Formula  Symmetry  System  Method  Remark  Result
Ti2RuRh9  P4/mmm  -  ML-r²SCAN  -  shear modulus of elasticity 149 GPa
Ga2SbTe4  P21/c  Te vacancy  ML-r2SCAN with HSE06 band edges  further charges may be stable  (+/0) level relative to the valence band maximum 0.3 eV
ThZr2Ni4H11  P-62m  -  ML-r²SCAN  -  incompressibility 147 GPa
Si3Sn(110) [P-4m2] [diamond structure (100)] with a low-BaSi2O5(100) overlayer  -  -  ML-r2SCAN+rVV10  this method failed a lab check  work of separation W_sep 0.5 J/m2
β-AlGaO3/β-(Al0.75Ga0.25)2O3, (010) orientation, at the in-plane lattice constant of β-In0.5Ga1.5O3  -  -  an ML model of a dielectric-dependent hybrid+SOC  this method failed a lab check  conduction band offset (β-Al1.5Ga0.5O3 relative to β-AlGaO3) 0.4 eV
potassium pertechnetate (KTcO4)  No. 60  -  ML-r²SCAN  -  effective mass (holes) 10 m₀
(211)-oriented OsRe2Ru surface  No. 225  -  ML-r²SCAN  -  vacuum work function 4.7 eV
(100)-oriented AgSnY2 surface  No. 11  -  ML-r²SCAN  -  E_ads(H) from r2SCAN -0.7 eV
amorphous Sb18Ga13Si27Te42  -  -  ML-r2SCAN with HSE06's shift  a learned potential made the glass; this method failed a lab check  estimated Tauc gap energy E_T 0.7 eV
β-(In0.125Ga0.875)2O3/β-Al1.25In0.25Ga0.5O3, (−201) orientation, at the in-plane lattice constant of β-Al0.25Ga1.75O3  -  -  an ML model of a dielectric-dependent hybrid+SOC  this method failed a lab check  valence band offset (β-In0.25Ga1.75O3 relative to β-Al1.25In0.25Ga0.5O3) 0.3 eV
Tl(0001) on MgTiO3(10−14) (ilmenite structure)  -  -  ML-r2SCAN+rVV10  this method failed a lab check  work of separation W_sep 0.5 J/m2
Y0.5Bi0.5ScO3/lanthanum scandate, (001) orientation, at the in-plane lattice constant of SrTiO3  -  -  an ML model of a dielectric-dependent hybrid+SOC  this method failed a lab check  conduction band offset (LaScO3 relative to Y0.5Bi0.5ScO3) 1.1 eV